# Values estimated by a neural network for real and hypothetical materials

We ran ML-DFT (r2SCAN) on HfO₂ with a crystalline Rh₃Ru metal gate (remark: a learned potential made the glass; this method failed a lab check) and found that its effective work function is 4.8 eV.